Output of a DFT surrogate (not calculations).

With ML-hybrid DFT (HSE06), we obtain for C₆H₇K₂IB₉As (P1̄) a predicted band gap of 3.8 eV.

Calculations on TaV₂Te₂S₄ (R3̄) with ML-hybrid DFT (HSE06) yield a predicted band gap of 0.0 eV.

With ML-hybrid DFT (HSE06), we obtain for Zr₁₂O₂₃(O₂) (Cm) a predicted band gap of 4.9 eV.

With ML-hybrid DFT (HSE06), we obtain for Ba₃IrO₅ (P42₁2) a predicted band gap of 1.6 eV.

With ML-hybrid DFT (HSE06), we obtain for LiPdZnSiO₄ (C222₁) a predicted band gap of 1.7 eV.

Calculations on LaTaTeSe₃ (C2) with ML-GW (G0W0 from r²SCAN) yield a predicted band gap of 1.0 eV.

Calculations on Cs₂LiBiF₆ (Fm3̄m) with ML-hybrid DFT (HSE06) yield a predicted band gap of 6.3 eV.

With ML-hybrid DFT (HSE06), we obtain for SrCaHCl3 (P-1) a predicted band gap of 5.8 eV.

Calculations on Zn₄CrSn₃As₁₆O₄₈ (P1) with ML-hybrid DFT (HSE06) yield a predicted band gap of 2.1 eV.

With ML-hybrid DFT (HSE06), we obtain for Na₂Be₃MoO₇ (P1̄) a predicted band gap of 4.4 eV.

With ML-hybrid DFT (HSE06), we obtain for Rb₄GdLuMgTiO₈ (Cmcm) a predicted band gap of 4.7 eV.

Calculations on NaIn(IO₃)₄ (P1̄) with ML-hybrid DFT (HSE06) yield a predicted band gap of 4.7 eV.

Calculations on PbSnO2 (R-3m) with ML-hybrid DFT (HSE06) yield a predicted band gap of 0.0 eV.

With ML-hybrid DFT (HSE06), we obtain for Hf₄BN₃ (P4/mmm) a predicted band gap of 0.0 eV.

Calculations on KZnB₃O₆ (Cm) with ML-hybrid DFT (HSE06) yield a predicted band gap of 6.1 eV.

With ML-hybrid DFT (HSE06), we obtain for Na₄Cd₂Te₅S (P1̄) a predicted band gap of 1.3 eV.